Estimated by a model fitted to DFT

When substitutional N on the O sublattice next to a Be atom at an interstitial site in monoclinic HfO2 in P21/c is calculated with estimated HSE06, the binding energy (positive if they attract) (between neutral defects) is 3.01 eV.

When interstitial Co and As substituting for C side by side in diamond is calculated with ML-estimated HSE06, the binding energy with the Fermi level at mid-gap is -1.18 eV.

We ran ML-estimated HSE06 on substitutional Fe on the Zr sublattice next to a vacant Zr site in monoclinic ZrO2 in P21/c and found that its binding energy (attraction positive) for Fe_Zr(-1) + v_Zr(-1) → Fe_Zr–v_Zr(-2) is 0.32 eV.

We ran ML-predicted HSE06 on I at a S site next to substitutional Sn on the W sublattice in bulk 2H-WS2 and found that its binding energy at E_F = mid-gap is 1.04 eV.

When a complex of Cl substituting for O and Sb on the In site in bixbyite In2O3 in Ia-3 is calculated with ML-estimated HSE06, the binding energy (positive if they attract) (Fermi level at the conduction band's bottom) is -0.79 eV.

We ran surrogate HSE06 on interstitial Cu next to interstitial Li in alpha-Ge and found that its binding energy (Fermi level at the conduction band's bottom) is 0.08 eV.

We ran ML-estimated HSE06 on a nearest-neighbor pair of Zr replacing a Zn atom and substitutional Cl on the O sublattice in wurtzite ZnO in P63mc and found that its binding energy of the +3 complex is -1.27 eV.

We ran surrogate HSE06 on Hf on the B site next to a Se atom occupying an As site in cubic BAs in F-43m and found that its binding energy when E_F lies at mid-gap is -0.31 eV.

When Zn replacing a Si atom beside a Nb atom occupying a Si site in diamond cubic Si is calculated with surrogate HSE06, the binding energy in the neutral charge state is 1.83 eV.

When the Mn_Sr substitutional defect with the Sc-on-Ti substitution as its nearest neighbour in tetragonal SrTiO3 in I4/mcm is calculated with ML-predicted HSE06, the complex binding energy for total charge +1 is 0.14 eV.

When C substituting for Al immediately neighbouring Be on the Al sublattice in theta-Al2O3 is calculated with ML-estimated HSE06, the defect-pair binding energy for Be_Al(0) + C_Al(+1) → Be_Al–C_Al(+1) is 0.77 eV.

We ran ML-predicted HSE06 on a single Sn atom replacing Hf with the In-on-Si substitution as its nearest neighbour in zircon-type HfSiO4 and found that its binding energy (positive if they attract) (In_Si(-1) + Sn_Hf(-2) → In_Si–Sn_Hf(-3)) is -0.35 eV.

When Fe on Ga's site next to Y on Ga's site in wurtzite GaN is calculated with estimated HSE06, the fixed-charge binding energy for Fe_Ga(-1) + Y_Ga(0) → Fe_Ga–Y_Ga(-1) is 0.13 eV.

We ran surrogate HSE06 on a carbon atom occupying a silicon site paired with a scandium atom occupying a carbon site in 3C-SiC and found that its fixed-charge binding energy for C_Si(0) + Sc_C(+1) → C_Si–Sc_C(+1) is 2.47 eV.

When a complex of Hf in place of one Ga atom and a missing Sb atom in cubic GaSb is calculated with surrogate HSE06, the equilibrium binding energy at the valence band's top is 0.24 eV.

When one As atom in place of a host Ge atom in the first coordination shell of the Ti_Ge substitutional defect in rutile GeO2 in P42/mnm is calculated with ML-HSE06, the neutral binding energy is 0.08 eV.

We ran ML-predicted HSE06 on substitutional W on the Ga site and Zn occupying one Ga site on neighbouring sites in zinc-blende GaP and found that its binding energy associated with W_Ga(0) + Zn_Ga(-1) → W_Ga–Zn_Ga(-1) is 0.08 eV.

When vanadium (V, which isn't a vacancy) on Si's site next to interstitial F in zinc-blende SiGe in F-43m (an ordered alloy) is calculated with estimated HSE06, the binding energy Eb (isolated defects minus complex) for (vanadium_Si–Fᵢ)⁰ from vanadium_Si⁺¹ + Fᵢ⁻¹ is 0.79 eV.

We ran ML-estimated HSE06 on a complex of substitutional Cu on the Sn site and Li at a site normally held by Sn at nearest-neighbour separation in rutile SnO2 and found that its charge-conserving binding energy for Cu_Sn(-2) + Li_Sn(-2) → Cu_Sn–Li_Sn(-4) is -0.35 eV.

When the 1NN complex of the Ba-on-Si substitution with interstitial H in β-Si3N4 is calculated with ML-HSE06, the binding energy (Fermi level at the valence band's top) is 0.62 eV.

We ran surrogate HSE06 on a single Sr atom replacing Ti next to one Ti atom in an interstitial position in rutile TiO2 in P42/mnm and found that its energy released by the reaction Sr_Ti(-2) + Ti_i(+3) → Sr_Ti–Ti_i(+1) is 0.58 eV.

We ran surrogate HSE06 on a complex of Cl replacing a S atom and F on the S site in 2H-MoS2 in P63/mmc and found that its binding energy (positive if they attract) (Fermi level at mid-gap) is 0.31 eV.

We ran surrogate HSE06 on the Nb_Ga-S_O pair in beta-Ga2O3 in C2/m and found that its binding energy (positive if they attract) (Nb_Ga(+2) + S_O(+4) → Nb_Ga–S_O(+6)) is -1.99 eV.

When a vacancy of As next to interstitial Na in zinc-blende AlAs is calculated with surrogate HSE06, the binding energy associated with v_As(-1) + Na_i(+1) → v_As–Na_i(0) is 1 eV.

When a nearest-neighbor pair of interstitial K and F substituting for N in cubic BN is calculated with ML-HSE06, the binding energy (positive if they attract) (F_N(-1) + K_i(+1) → F_N–K_i(0)) is 2.09 eV.

When the Be_Si substitutional defect adjacent to an extra K atom between lattice sites in alpha-quartz SiO2 is calculated with ML-predicted HSE06, the binding energy of the pair in charge state +1 is 1.2 eV.

We ran ML-HSE06 on Mg on the Al sublattice immediately neighbouring the Li_i defect in w-AlN and found that its binding energy for E_F pinned at the conduction band's bottom is 0.65 eV.

We ran ML-estimated HSE06 on the 1NN complex of Se on the P sublattice with As at a site normally held by In in cubic InP in F-43m and found that its complex binding energy for total charge +2 is -0.3 eV.

We ran ML-predicted HSE06 on Al occupying one Si site paired with one Co atom in an interstitial position at nearest-neighbour distance in orthorhombic Si2N2O and found that its binding energy of the pair in charge state +1 is 2 eV.

When a Sc vacancy next to interstitial Cr in bixbyite Sc2O3 is calculated with ML-estimated HSE06, the binding energy (positive if they attract) (v_Sc(0) + Cr_i(+2) → v_Sc–Cr_i(+2)) is 3.18 eV.

We ran ML-predicted HSE06 on the first-neighbour pair formed by the Hf-on-Ga substitution and the Zn-on-In substitution in In0.5Ga0.5As, with In and Ga in alternate (001) planes (the real alloy is mostly random) and found that its binding energy (attraction positive) for Hf_Ga(+1) + Zn_In(-1) → Hf_Ga–Zn_In(0) is 0.31 eV.

When phosphorus substituting for yttrium paired with a selenium atom occupying an oxygen site in C-type Y2O3 is calculated with estimated HSE06, the energy gain upon P_Y(-2) + Se_O(0) → P_Y–Se_O(-2) is 1.5 eV.